Compound & Symmetry & Case & Method & Remark & Result \\
\hline
brookite-structured TiO$_{2}$(001) with a Pt(001) overlayer & - & - & ML-r2SCAN+rVV10 with HSE06 band edges & - & Schottky barrier height for electrons 1.12 eV \\
CaZr(SO$_{4}$)$_{3}$ & R3c & - & ML-r2SCAN & without LO-TO splitting & top zone-centre optical mode 1343 cm⁻¹ \\
Ta$_{3}$Si$_{3}$C & Fd$\bar{3}$m & - & ML-r2SCAN, quasi-harmonic to first order & - & average linear CTE at 300 K (r2SCAN) 6.7 ×10⁻⁶ K⁻¹ \\
TeZrBr4 & Pbam & - & ML-r2SCANh & - & ε$_{∞}$ 4.60 \\
amorphous Ta-Ge-O (cation ratio Ta:Ge = 68:32) & - & - & ML-r2SCAN with HSE06's shift & a learned potential made the glass; this method failed a lab check & predicted E$_{g}$ (Tauc) 4.88 eV \\
Na$_{2}$ThN$_{2}$ & P$\bar{3}$m1 & - & ML-HSE06 & - & predicted VBM–CBM gap 2.46 eV \\
Mg$_{2}$Zn$_{3}$SeS$_{4}$ & I$\bar{4}$m2 & Cl$_\text{Se}$ & ML-HSE06 & further charges may be stable & (0/-1) defect level above the top of the valence band 3.44 eV \\
YHf$_{4}$Ag$_{5}$ & P4/mmm & - & ML-r2SCAN & - & ΔE$_{f}$ -0.05 eV per atom \\
Mn3Rh & Pmmm & (102) surface & ML-r2SCAN & - & E$_{vac}$ − E$_{F}$ 4.27 eV \\
ScIn3S6 & R3 & at 300 K & ML-r2SCAN & - & lattice contribution to thermal conductivity in the isotopically pure limit 2.88 W m-1 K-1 \\
LuPt$_{2}$ & Fd$\bar{3}$m & - & ML-r2SCAN & - & G 81 GPa \\
amorphous niobium-tellurium-selenium (15 at.% Nb, 45 at.% Te and 40 at.% Se) & - & - & ML-r2SCAN with HSE06's shift & a learned potential made the glass; this method failed a lab check & predicted E$_{g}$ (Tauc) 0.86 eV \\
V$_{2}$C (vanadium hemicarbide) & P$\bar{3}$1m & - & ML-r2SCAN & - & average linear thermal expansion coefficient at 300 K 5.1 ×10⁻⁶ K⁻¹ \\
ScPd$_{3}$ contact on Si(001), with interfacial Au & - & - & ML-r2SCAN with HSE06 band edges & this method failed a lab check & Schottky barrier height for electrons 0.51 eV \\
hexagonal Sr(10$\bar{1}$1)/cubic AlAs(100) contact & - & - & ML-r2SCAN+rVV10 with HSE06 band edges & this method failed a lab check & Schottky barrier height for electrons 0.67 eV \\
InAs/In$_{x}$Ga$_{1-x}$Sb (x = 0.1875) heterostructure, strained to In$_{0.625}$Al$_{0.375}$As (001) & - & - & ML-HSE06 + spin-orbit coupling & this method failed a lab check & band offset CBM(In$_{0.1875}$Ga$_{0.8125}$Sb) − CBM(InAs) 0.92 eV \\
Ca$_{x}$Pb$_{1-x}$SnO$_{3}$ (x = 0.5)/PbZrO$_{3}$ heterostructure, strained to SrZrO$_{3}$ (001) & - & - & an ML model of a dielectric-dependent hybrid + spin-orbit coupling & this method failed a lab check & band offset CBM(PbZrO$_{3}$) − CBM(Ca$_{0.5}$Pb$_{0.5}$SnO$_{3}$) 0.52 eV \\
Cu$_{2}$MoO$_{4}$ & I4$_{1}$/a & neutral V$_\text{O}$, O-rich conditions & ML-r2SCAN+U & - & formation energy E$_{f}$ 4.16 eV \\
tetragonal ZrS(001)/rhombohedral CuGaO$_{2}$(01$\bar{1}$2) contact & - & - & ML-r2SCAN+rVV10 with HSE06 band edges & this method failed a lab check & Schottky barrier height for electrons 0.48 eV \\
amorphous Ge$_{17.2}$Ta$_{16.5}$O$_{47.8}$N$_{18.6}$ & - & - & ML-HSE06 & a learned potential made the glass & predicted band gap E$_{g}$ including band-tail states 3.39 eV \\
amorphous Hf56Al24Si20 oxynitride with 23% N & - & - & ML-r2SCAN with HSE06's shift & a learned potential made the glass; this method failed a lab check & predicted E$_{g}$ (Tauc) 4.26 eV \\
KLaTiPaO$_{6}$ & F$\bar{4}$3m & - & ML-r2SCAN & - & ΔE$_{f}$ -3.40 eV per atom \\
VWIr & Cmcm & - & ML-r2SCAN & - & ΔE$_{f}$ -0.30 eV per atom \\
Zn$_{0.125}$Mg$_{0.875}$S$_{0.875}$Te$_{0.125}$/In$_{0.375}$Al$_{0.4375}$Ga$_{0.1875}$P heterostructure, strained to GaAs (110) & - & - & ML-HSE06 + spin-orbit coupling & this method failed a lab check & band offset VBM(Zn$_{0.125}$Mg$_{0.875}$S$_{0.875}$Te$_{0.125}$) − VBM(In$_{0.375}$Al$_{0.4375}$Ga$_{0.1875}$P) -0.97 eV \\